Estimated by a model fitted to DFT

Q: What does estimated r2SCAN+rVV10 give for the fcc Cu(110)/β-PbF2(111) interface (remark: this method failed a lab check: work of separation)?
A: The work per unit area to separate the interface into two free surfaces is 0.9 J/m2.

Task: estimate the estimated r2SCAN+rVV10 result for Pb(111) on wurtzite-type BeO(11−20) (remark: this method failed a lab check: a work of adhesion's change between two substrates).
Answer: reversible work per unit area to separate the interface into two free surfaces 0.4 J/m2

Task: estimate the estimated r2SCAN+rVV10 result for the cubic LaS(100)/fcc Cu(110) interface.
Answer: work per unit area to separate the interface into two free surfaces 1.7 J/m2

Q: What does estimated r2SCAN+rVV10 give for the tetragonal YSi2(103)/monoclinic Y2SiO5(11-1) interface (remark: this method failed a lab check: work of separation)?
A: The work per unit area to separate the interface into two free surfaces is 1 J/m2.

Task: estimate the estimated r2SCAN+rVV10 result for the orthorhombic BaPdS2(110)/orthorhombic Ca2SnO4(010) interface.
Answer: work per unit area to separate the interface into two free surfaces 1.1 J/m2

Task: estimate the estimated r2SCAN+rVV10 result for Au(111) on Al2O3(01−12) (corundum type) (remark: this method failed a lab check: a work of adhesion's change between two substrates).
Answer: reversible work per unit area to separate the interface into two free surfaces 0.8 J/m2

Q: What does estimated r2SCAN+rVV10 give for the cubic YB12(110)/fluorite CaF2(110) interface (remark: this method failed a lab check: work of separation)?
A: The work per unit area to separate the interface into two free surfaces is 1.2 J/m2.

Task: estimate the estimated r2SCAN+rVV10 result for the tetragonal Zr5Te4(100)/tetragonal SnO2(100) interface (remark: this method failed a lab check: work of separation).
Answer: work per unit area to separate the interface into two free surfaces 1.4 J/m2

Task: estimate the estimated r2SCAN+rVV10 result for the tetragonal Sn(110)/tetragonal CuInSe2(103) interface (remark: this method failed a lab check: work of separation).
Answer: work per unit area to separate the interface into two free surfaces 0.9 J/m2

Q: What does estimated r2SCAN+rVV10 give for the cubic LuPd(110)/monoclinic BaBiO3(10-1) interface (remark: this method failed a lab check: work of separation)?
A: The work per unit area to separate the interface into two free surfaces is 3.7 J/m2.

Q: What does estimated r2SCAN+rVV10 give for the C15 YPt2(100)/orthorhombic HfSi(110) interface?
A: The work per unit area to separate the interface into two free surfaces is 3.2 J/m2.

Q: What does estimated r2SCAN+rVV10 give for Pm-3m HfRu(100) on P4/mcc TaTe4(100)?
A: The work per unit area to separate the interface into two free surfaces is 2.1 J/m2.

Q: What does estimated r2SCAN+rVV10 give for the rocksaline MgMoN2(10-12)/tetragonal CdSnP2(100) interface?
A: The work per unit area to separate the interface into two free surfaces is 1.1 J/m2.

Task: estimate the estimated r2SCAN+rVV10 result for F-43m InAs(100) on I4/mcm TlInSe2(211).
Answer: work per unit area to separate the interface into two free surfaces 0.7 J/m2

Q: What does estimated r2SCAN+rVV10 give for the orthorhombic CaTi2O4(010)/hexagonal GaN(10-10) interface (remark: this method failed a lab check: work of separation)?
A: The work per unit area to separate the interface into two free surfaces is 2 J/m2.

Q: What does estimated r2SCAN+rVV10 give for the CsCl-type NdCd(110)/tetragonal MoO2(100) interface?
A: The work per unit area to separate the interface into two free surfaces is 2.4 J/m2.

Q: What does estimated r2SCAN+rVV10 give for the hexagonal ScB2(10-11)/L10 NbIr(101) interface?
A: The work per unit area to separate the interface into two free surfaces is 4 J/m2.

Q: What does estimated r2SCAN+rVV10 give for F-43m ZnTe(110) on Pnma LaYO3(100)?
A: The work per unit area to separate the interface into two free surfaces is 1.2 J/m2.

Task: estimate the estimated r2SCAN+rVV10 result for R-3m Ti8C5(0001) on P-3m1 SnS2(0001) (remark: this method failed a lab check: work of separation).
Answer: work per unit area to separate the interface into two free surfaces 4 J/m2

Task: estimate the estimated r2SCAN+rVV10 result for the orthorhombic Zr2Se(100)/orthorhombic ZrGe2(010) interface.
Answer: work per unit area to separate the interface into two free surfaces 2.4 J/m2

Task: estimate the estimated r2SCAN+rVV10 result for Tl(0001) on SiO2(100) (rutile type) (remark: this method failed a lab check: a work of adhesion's change between two substrates).
Answer: reversible work per unit area to separate the interface into two free surfaces 0.5 J/m2

Q: What does estimated r2SCAN+rVV10 give for the α-Pt2Si(112)/cubic RbGeI3(110) interface (remark: this method failed a lab check: work of separation)?
A: The work per unit area to separate the interface into two free surfaces is 0.8 J/m2.

Q: What does estimated r2SCAN+rVV10 give for Pm-3m YAg(100) on I41/a SrWO4(001) (remark: this method failed a lab check: work of separation)?
A: The work per unit area to separate the interface into two free surfaces is 1.5 J/m2.

Q: What does estimated r2SCAN+rVV10 give for the hexagonal LaGa2(10-12)/tetragonal SrGa4(112) interface?
A: The work per unit area to separate the interface into two free surfaces is 1.7 J/m2.

Task: estimate the estimated r2SCAN+rVV10 result for the fluorite-type NiSi2(111)/rock-salt NaI(100) interface (remark: this method failed a lab check: work of separation).
Answer: work per unit area to separate the interface into two free surfaces 0.3 J/m2

Q: What does estimated r2SCAN+rVV10 give for I4/mcm Zr2Si(211) on P-3m1 Ag2F(10-10)?
A: The work per unit area to separate the interface into two free surfaces is 3.2 J/m2.

Q: What does estimated r2SCAN+rVV10 give for the cubic YP(100)/SiC(110) [F-43m] interface (remark: this method failed a lab check: work of separation)?
A: The work per unit area to separate the interface into two free surfaces is 1.2 J/m2.

Q: What does estimated r2SCAN+rVV10 give for the tetragonal Y2BiO2(001)/L12 VIr3(110) interface?
A: The work per unit area to separate the interface into two free surfaces is 3.2 J/m2.

Task: estimate the estimated r2SCAN+rVV10 result for Fd-3m ZrW2(110) on R-3 MgTiO3(01-12) (remark: this method failed a lab check: work of separation).
Answer: work per unit area to separate the interface into two free surfaces 2.3 J/m2

Q: What does estimated r2SCAN+rVV10 give for the cubic Ca(100)/orthorhombic IrSi(101) interface?
A: The work per unit area to separate the interface into two free surfaces is 2.5 J/m2.

Q: What does estimated r2SCAN+rVV10 give for the orthorhombic CrSBr(001)/cubic BaZrO3(110) interface?
A: The work per unit area to separate the interface into two free surfaces is 0.3 J/m2.

Q: What does estimated r2SCAN+rVV10 give for the α-Pt2Si(100)/L10 MnPt(110) interface?
A: The work per unit area to separate the interface into two free surfaces is 3.4 J/m2.